Estimates, from a fitted model

Each compound, then its ML-estimated a-axis length [Å]
Zr6V7Ga5 [P63/mmc]: 5.745
tetragonal Ni₂MnIn₀.₆₆Fe₀.₃₄ [I4/mmm, No. 139]: 5.666
tetragonal LiPbBrS [P4/nmm, No. 129]: 4.847
cubic Ce₀.₇La₀.₃O₁.₈₈₅ [Fm3̄m, No. 225]: 5.590
tetragonal La₀.₉₇O₀.₀₃Co₁.₉₁P₂ [I4/mmm, No. 139]: 3.833
HoZnAgBi2 [P-3m1]: 4.615
tetragonal MnTi₉O₂₀ [P4₂/mnm, No. 136]: 4.457
rhombohedral As₀.₉P₀.₁ [R3̄m, No. 166]: 5.089
tetragonal CsNaLaNbO₅ [P4/nmm, No. 129]: 6.159
GaH4NF4 [P42/mbc]: 5.709
HoB2Rh3 [P6/mmm]: 5.440
tetragonal Sc₅Fe₃ [I4/mcm, No. 140]: 7.62
tetragonal Bi₁.₇₇Pb₀.₂₃Pd [I4/mmm, No. 139]: 5.314
K2LiCrF6 [Fm-3m]: 6.76
cubic Ba₀.₉₂Fe₄Sb₁₁.₇₉₉₂P₀.₂₄₀₈ [Im3̄, No. 204]: 9.43
Rb2SnH6 [P-3m1]: 7.90
hexagonal LiYb₃F₁₀ [P6₃mc, No. 186]: 6.60
trigonal Zn₃P₂Pb₃SO₁₄ [P321, No. 150]: 9.07
tetragonal Dy₂YClO₄ [P4/mmm, No. 123]: 4.520
trigonal CsCrS₂ [P3̄m1, No. 164]: 3.886
SmSnLi [P-62m]: 6.62
tetragonal Cd₂InAgSe₄ [I4̄2m, No. 121]: 6.108
tetragonal Zr₀.₁₂Ti₂.₈₈GeO₀.₇₅ [I4/mcm, No. 140]: 7.83
LuNaBi [F-43m]: 5.908
Bi0.34Sb1.66Te3 [R-3m]: 4.286
tetragonal La₂GdO₄I [P4/mmm, No. 123]: 4.099
Yb2MgAu2 [P42/mnm]: 7.35
cubic Nd₀.₂₈₈Tb₀.₆₇₂Fe₄Sb₁₁.₉₄ [Im3̄, No. 204]: 9.42
Sc0.8Mg0.2Ir [Pm-3m]: 4.247
tetragonal CsFeSi₂O₆ [I4₁/acd, No. 142]: 9.24
cubic RuGe₀.₃Sb₂Te₀.₇ [Im3̄, No. 204]: 8.77
hexagonal Nb₀.₈₃Hf₀.₁₇P₂ [P6/mmm, No. 191]: 5.193